## hexagonal MoS2 (0001)/K3AuO (110) interface
ML-r2SCAN+rVV10 with HSE06 band edges results
CBO (MoS2 relative to K3AuO): -0.44 eV

## R-3m MgCN2(11-20) on I-42d CuInSe2(103)
ML-r2SCAN+rVV10 with HSE06 band edges results
CBO (MgCN2 relative to CuInSe2): 2.67 eV

## P63mc CdS(11-20) on Pnma BaCu2Se2(001)
ML-r2SCAN+rVV10 with HSE06 band edges results
CBO (CdS relative to BaCu2Se2): -0.82 eV

## AlN (11-20)/LaCuOSe (101) interface
ML-r2SCAN+rVV10 with HSE06 band edges results
CBO (AlN relative to LaCuOSe): 1.37 eV

## F-43m CdS(100) on P-1 Bi4O7(010)
ML-r2SCAN+rVV10 with HSE06 band edges results
CBO (CdS relative to Bi4O7): 0.04 eV

## hexagonal CdSe (10-10)/CaSnF6 (11-20) interface
ML-r2SCAN+rVV10 with HSE06 band edges results
CBO (CdSe relative to CaSnF6): -1.46 eV

## ThOS (001)/BaPdS2 (110) interface
ML-r2SCAN+rVV10 with HSE06 band edges results
CBO (ThOS relative to BaPdS2): -0.78 eV

## P-6m2 InSe(0001) on P4/nmm BaHBr(001)
ML-r2SCAN+rVV10 with HSE06 band edges results
CBO (InSe relative to BaHBr): -2.43 eV

## Fm-3m CaF2(110) on C2/c BiO2(100)
ML-r2SCAN+rVV10 with HSE06 band edges results
CBO (CaF2 relative to BiO2): 4.91 eV

## Pnna GeAsSe(001) on Pnma BaI2(100)
ML-r2SCAN+rVV10 with HSE06 band edges results
CBO (GeAsSe relative to BaI2): -0.97 eV

## trigonal La2O3 (0001)/monoclinic BiVO4 (110) interface
ML-r2SCAN+rVV10 with HSE06 band edges results
CBO (La2O3 relative to BiVO4): 2.35 eV

## Ge2As2Te5 (0001)/PrAlO3 (11-20) interface, lattice match 2
ML-r2SCAN+rVV10 with HSE06 band edges results
remark: 4f levels left out
CBO (Ge2As2Te5 relative to PrAlO3): -2.16 eV

## HfS2 (0001)/SrBi2Ta2O9 (100) interface
ML-r2SCAN+rVV10 with HSE06 band edges results
CBO (HfS2 relative to SrBi2Ta2O9): -0.26 eV

## hexagonal CuAlO2 (10-10)/ZrS3 (001) interface
ML-r2SCAN+rVV10 with HSE06 band edges results
CBO (CuAlO2 relative to ZrS3): 2.18 eV

## AlAs (110)/rhombohedral BaTiO3 (11-20) interface
ML-r2SCAN+rVV10 with HSE06 band edges results
CBO (AlAs relative to BaTiO3): 1.50 eV

## Ba3V2O8 (01-12)/PbS (100) interface
ML-r2SCAN+rVV10 with HSE06 band edges results
CBO (Ba3V2O8 relative to PbS): 1.56 eV